Estimates, from a fitted model

Columns: ML-estimated C44 [GPa]; ML-estimated thermal conductivity k [W/(m K)]
B2HoNNi2, 74 22
RbBr0.7Cl0.3, 4.5 2.0
Ti0.8V0.2, 44 14
Os0.73Pt0.27, 190 52
tetragonal InAsS4 (space group No. 141), 19 2.1
MnBr6S2, 6.7 1.4
AsH3, 2.9 5.4
Nb3Sn0.092Ge0.828, 73 11
Cr7Se10, 41 2.6
trigonal Zn0.99Mn0.01O2H2 (space group No. 164), 11 7.3
Gd2W, 26 7.9
Ta0.52W0.48, 90 80
ErSi2, 44 28
CdSe0.3Te0.7, 16 2.6
Nd1.7Gd0.3SrAl2O7, 120 3.1
NaI0.9F0.1, 9 1.1
Dy3LuCo6Sn5, 66 9
Sr2HfBrF7, 27 1.2
K3AgI3Br, 4.7 0.44
Hf0.96Sn0.04O2, 100 6.8
Ca2S8C3, 15 1.9
PrAg2B2C, 48 14
Pd0.62Y0.38, 41 22
MnI3C (space group R-3c), 5.9 1.3